Estimated by a model fitted to DFT

Compound; System; Method; Migration barrier [eV]
diamond-cubic carbon; arsenic interstitial migration, q = 0; ML-HSE06; 3.78